Approximate values from a learned model for known or invented materials (not first-principles results).

We ran ML-r2SCAN shifted to the HSE06 gap on Mg2Ag2Ba2S5 (No. 12) and found that its real part of the complex refractive index at 589 nm is 2.44.
We ran ML-r2SCAN+rVV10 shifted to the HSE06 gap on Na3V2PSe11 (Cc) and found that its real part of the complex refractive index at 589 nm is 3.14.
We ran ML-r2SCAN+rVV10 shifted to the HSE06 gap on C9H11ClN4 (No. 2) and found that its real part of the complex refractive index at 589 nm is 1.82.
When C20H30Al8O8 (No. 2) is calculated with ML-r2SCAN+rVV10 shifted to the HSE06 gap, the real part of the complex refractive index at 589 nm is 1.70.
When Na6Mg3Mo2P6WO30 (P-1) is calculated with ML-r2SCAN shifted to the HSE06 gap, the real part of the complex refractive index at 589 nm is 1.81.
We ran ML-r2SCAN shifted to the HSE06 gap + SOC on SrBiCuS3 (Cmcm) and found that its real part of the complex refractive index at 589 nm is 3.53.
We ran ML-r2SCAN+U shifted to the HSE06 gap on Sr2MnTi2O8(OH) (P21/m) and found that its real part of the complex refractive index at 589 nm is 2.17.
We ran ML-r2SCAN+U shifted to the HSE06 gap on U3Rb2KGe3O15 (No. 15) and found that its real part of the complex refractive index at 589 nm is 1.82.
We ran ML-r2SCAN shifted to the HSE06 gap on Sr2AsPdO6 (Pmn21) and found that its real part of the complex refractive index at 589 nm is 2.54.
We ran ML-r2SCAN shifted to the HSE06 gap on CsNaRuO4 (P21/m) and found that its real part of the complex refractive index at 589 nm is 1.93.
We ran ML-r2SCAN shifted to the HSE06 gap on Cs2NaHgF6 (I4/mmm) and found that its real part of the complex refractive index at 589 nm is 1.79.
We ran ML-r2SCAN+rVV10 shifted to the HSE06 gap on InBi2K3S6 (No. 164) and found that its real part of the complex refractive index at 589 nm is 2.87.
We ran ML-r2SCAN shifted to the HSE06 gap on Nb2CuO6 (No. 165) and found that its real part of the complex refractive index at 589 nm is 2.29.
When GeH3F (C2/m) is calculated with ML-r2SCAN+rVV10 shifted to the HSE06 gap, the real part of the complex refractive index at 589 nm is 1.62.
When CdCs4N2 (No. 166) is calculated with ML-r2SCAN+rVV10 shifted to the HSE06 gap, the real part of the complex refractive index at 589 nm is 2.53.
We ran ML-r2SCAN shifted to the HSE06 gap on Zr3Lu3AsO13 (No. 8) and found that its real part of the complex refractive index at 589 nm is 2.03.